These calculated values have been blurred a little, so none is exact.

Using approximate r2SCAN+rVV10 with HSE06 band edges, we find that the conduction offset (film less substrate) for the CZTSe(100) (I4̄)/tricalcium tungstate (001) (P2₁/c) heterojunction is -1.22 eV.
As for R3c BiFeO3(11-20) on Pnma SrHfO3(001), the conduction offset (film less substrate) with approximate r2SCAN+rVV10 with HSE06 band edges comes out at -1.39 eV.
This section concerns the lanthanum aluminate (011̄2) (R3̄c)/manganese sulfide (100) (Fm3̄m) heterojunction, whose conduction offset (film less substrate) in approximate r2SCAN+rVV10 with HSE06 band edges is 0.8 eV.
The approximate r2SCAN+rVV10 with HSE06 band edges data give the conduction offset (film less substrate) for the SrSi₆N₈(010) (Imm2)/RuAl₂(001) (Fddd) heterojunction as about 2.64 eV.
Estimated conduction offset (film less substrate) for the germanium difluoride (011) (P2₁2₁2₁)/InGaSb₂(100) (P4̄m2) [zincblende (110)] heterojunction (approximate r2SCAN+rVV10 with HSE06 band edges): about 2.22 eV.
Our approximate r2SCAN+rVV10 with HSE06 band edges estimate of the conduction offset (film less substrate) for the hafnium oxide (110) (Fm3̄m)/aluminum phosphate (101̄0) (P3₁21) heterojunction is -0.2 eV.
In approximate r2SCAN+rVV10 with HSE06 band edges, the conduction offset (film less substrate) associated with the hafnium trisulfide (001) (P2₁/m)/V₂MoO₈(010) (Cmm2) heterojunction is 0.4 eV.
The entry for R-3m Bi2Se3(0001) on Cmce LaOS(110) records the approximate r2SCAN+rVV10 with HSE06 band edges conduction offset (film less substrate) as -3.46 eV.
The short answer is that the approximate r2SCAN+rVV10 with HSE06 band edges conduction offset (film less substrate) for the yttrium indium oxide (112̄0) (P6₃cm)/cadmium germanium arsenide (100) (I4̄2d) heterojunction is -0.1 eV.
In the case of Pnna GeAsSe(001) on Pnnm FeAs2(010), the conduction offset (film less substrate) from approximate r2SCAN+rVV10 with HSE06 band edges is about 0.49 eV.
The entry for the antimony selenide (100) (Pnma)/AlInP₂(100) (P4̄m2) [zincblende (110)] heterojunction records the approximate r2SCAN+rVV10 with HSE06 band edges conduction offset (film less substrate) as -1.1 eV.
In the case of the yttrium chromite (110) (Pnma)/magnesium cyanamide (011̄2) (R3̄m) heterojunction, the conduction offset (film less substrate) from approximate r2SCAN+rVV10 with HSE06 band edges is -0.8 eV.
In approximate r2SCAN+rVV10 with HSE06 band edges, the conduction offset (film less substrate) associated with the thulium nitride (100) (Fm3̄m)/rubidium hexachlorotellurate (100) (Fm3̄m) heterojunction (remark: 4f levels left out) is about -0.2 eV.
The approximate r2SCAN+rVV10 with HSE06 band edges result for the conduction offset (film less substrate) of the AlInAs₂(100) (P4̄m2) [zincblende (110)]/rubidium hexachlorostannate (110) (Fm3̄m) heterojunction is about 1.43 eV.
The approximate r2SCAN+rVV10 with HSE06 band edges functional places the conduction offset (film less substrate) for the arsenic telluride (001) (C2/m)/SrNb₆O₁₆(010) (Amm2) heterojunction at about 0.35 eV.
